Rough figures, taken from calculations and perturbed at random.

The entry for the (La(Al)–Cuᵢ) defect complex in α-aluminium oxide (remark: the host may rearrange around La_Al–Cu_i(-1)) records the approximate DFT-HSE06 metastable trap depth Ec − Et (0/-1) as 1.5 eV.
For reference, the approximate DFT-HSE06 segregation energy E_seg from the Si₀.₅Ge₀.₅ interior for gallium occupying Ge or Si lattice sites at the interface of Si₀.₅Ge₀.₅ on (110)-oriented silicon (1.19×10¹⁴ cm⁻²) (remark: the alloy is an ordered stand-in) is about 0.0 eV.
For 1L-PtTe₂/1L-MoₓW₁₋ₓSe₂ (x = 0.5), approximate r2SCAN+rVV10 with HSE06 band edges gives the electron barrier from Mo₀.₅W₀.₅Se₂ into PtTe₂ as 0.4 eV.
Approximate DFT-HSE06 puts the binding energy of the complex (neutral pair from neutral constituents, energy cost of separating the pair) for the (As(Si)–As(Si)) defect complex in low quartz (silicon(IV) oxide) (remark: the host may rearrange around As_Si–As_Si(0)) at 2.0 eV.
System: diffusion of Ru-site Ga via Ru vacancies in hcp elemental ruthenium; functional: approximate DFT-r2SCAN; solute–vacancy pair binding energy (negative = repulsive): about 0.3 eV.
Question: For Mg_Ge or Mg_Si at the Ge/Si₀.₂₅Ge₀.₇₅(001) heterointerface (1.59×10¹⁴ cm⁻²) (remark: the alloy is an ordered stand-in), what is the energy change on moving the impurity from the main interface site to a substitutional site in the first germanium atomic layer in approximate DFT-r2SCAN? Answer: about 0.0 eV.
Checked the approximate DFT-r2SCAN lowest total energy found for defects 3.83 Å apart minus that of the nearest pair in the +3 charge state for Sn on In's site next to a vacancy of O in bixbyite In2O3 (Ia-3) and got about -0.2 eV.
System: interstitial H (Hᵢ) diffusion in polar orthorhombic hafnium dioxide (q = +1); functional: approximate DFT-r2SCAN; (0 1 0) in-plane migration barrier (upper bound): about 0.9 eV.
We consider diffusion of Mo-site Al via Mo vacancies in bcc molybdenum, for which the approximate DFT-r2SCAN Ea for diffusion is 4.50 eV.
For reference, the approximate r2SCAN (VASP, relaxed, k points: 4) change in electron Schottky barrier height for Ga substituting for Ge in the film of an amorphous Ti₀.₅₀(Si,Ge)0.50 contact on Si₀.₅Ge₀.₅ (site 1, 5 Ti and 1 Ge neighbors, sample 13) is about -0.06 eV.
Applied to Sb in place of As at the interface of In0.25Ga0.75As on GaAs(001) (1.56×10¹⁴ per cm²), approximate DFT-HSE06 gives the energy at the As site in bulk In₀.₂₅Ga₀.₇₅As relative to the main interface site as about 0.06 eV.
Here the hole barrier from MoSe₂ into ZnTe for cubic ZnTe(110) with a hexagonal MoSe₂(0001) overlayer is given by approximate r2SCAN+rVV10 with HSE06 band edges as -0.31 eV.
For the segregation energy relative to bulk silicon of O as an interstitial at the interface of Ge on Si(111) (1.95×10¹⁴ per cm²), approximate DFT-HSE06 yields 0.02 eV.
For the KSbO₃/NaTaO₃ interface grown on SrTiO₃(001) (remark: this method failed a lab check: barrier for electrons), the electron barrier from KSbO₃ into NaTaO₃ expected from approximate dielectric-dependent hybrid with spin–orbit coupling is 3.25 eV.
Question: For the (Mg(Ga)–Mg(Ga)) defect complex in zinc-blende gallium monoarsenide (F4̄3m, #216), what is the binding energy of the complex (neutral pair from neutral constituents, energy cost of separating the pair) in approximate DFT-HSE06? Answer: -0.6 eV.
At the approximate DFT-HSE06 level, the binding energy of the complex (neutral pair from neutral constituents, energy cost of separating the pair) for the (Li(Mg)–Hᵢ) defect complex in magnesium monoxide (Fm3̄m, #225) is about 6.60 eV.
